Rough figures, taken from calculations and perturbed at random.

Entry for Te in Rh at 700 K: approximate r2SCAN grain-boundary segregation free energy ΔG_seg = about -1.07 eV.
The approximate r2SCAN prediction for the grain-boundary segregation free energy ΔG_seg of O in hcp Co at 450 K is about -0.50 eV.
In approximate r2SCAN, the grain-boundary segregation free energy ΔG_seg associated with Pt in W at 800 K is about -1.48 eV.
The approximate r2SCAN functional places the grain-boundary segregation free energy ΔG_seg for Nb in the Al matrix (T = 500 K) at -0.43 eV.
Entry for Mn in the Ta matrix (T = 400 K): approximate r2SCAN grain-boundary segregation free energy ΔG_seg = -0.9 eV.
Using approximate r2SCAN, we find that the grain-boundary segregation free energy ΔG_seg for Co in the Rh matrix (T = 500 K) is about -0.1 eV.
Evaluating the grain-boundary segregation free energy ΔG_seg for Os in Cu at 550 K with approximate r2SCAN gives -0.21 eV.
We consider Cd in the Ag matrix (T = 550 K), for which the approximate r2SCAN grain-boundary segregation free energy ΔG_seg is 0.1 eV.
System: Cd in the Co matrix (T = 700 K); functional: approximate r2SCAN; grain-boundary segregation free energy ΔG_seg: -0.9 eV.
Next is Br in the Mo matrix (T = 850 K), where approximate r2SCAN puts the grain-boundary segregation free energy ΔG_seg at about -1.4 eV.
Based on approximate r2SCAN, the grain-boundary segregation free energy ΔG_seg for Ge in the Ru matrix (T = 800 K) is estimated at -0.91 eV.
